| Compound | Space group | Case | Functional | Remark | Result |
|---|---|---|---|---|---|
| Zn3GaAlSe6 | R3, no. 146 | (21-31) facet | ML-r2SCAN | - | surface energy 0.51 J/m² |
| HgAl2O2Se2 | Cccm, no. 66 | (1 0 0) facet | ML-r²SCAN+rVV10 | - | ionization energy 6.15 eV |
| BaSi4O9 | P-6c2, no. 188 | O-site F, in the growth that favours it most | ML-r²SCAN with HSE06 band edges | further charges may be stable | formation energy with Fermi level in mid gap 0.77 eV |
| film of strontium(0001) (P63/mmc) on rubidium calcium fluoride (110) (Pm-3m) | - | - | ML-r²SCAN+rVV10 with HSE06 band edges | this method failed a lab check | electron barrier 1.05 eV |